Machine-learning estimates, not calculations

Formula  Theory  Ideal work of separation [J m⁻²]
Immm Nb3B4(101) on Im-3m Fe(110)  surrogate r2SCAN+rVV10  4.44